## Cr2CS2 (P-3m1, no. 164)
ML-r²SCAN+rVV10 results
remark: without LO-TO splitting
highest-frequency Γ mode without LO–TO splitting: 760 1/cm